| formula | symmetry | case | theory | remark | result |
|---|---|---|---|---|---|
| VNi$_{2}$Ga–ZnTe(001) interface | - | - | ML-r²SCAN | - | interfacial energy γ 0.92 J/m² |
| 1L PbI$_{2}$ contacted by Ir(110) | - | - | ML-r2SCAN+rVV10 with HSE06 band edges | this method failed a lab check | barrier height Φ$_{Bn}$ 0.57 eV |
| BiAlO$_{3}$/Sr$_{0.5}$Pb$_{0.5}$Hf$_{0.5}$Ti$_{0.5}$O$_{3}$ heterojunction on a (001) YAl$_{0.5}$Sc$_{0.5}$O$_{3}$ substrate | - | - | an ML model of a dielectric-dependent hybrid + SOC | this method failed a lab check | band offset CBM(Sr$_{0.5}$Pb$_{0.5}$Hf$_{0.5}$Ti$_{0.5}$O$_{3}$) − CBM(BiAlO$_{3}$) 0.78 eV |
| MgTi2O5 | Cmcm | V on Ti's site | ML-r2SCAN with HSE06 band edges | further charges may be stable | (+1/0) thermodynamic transition level above the valence band edge 2.68 eV |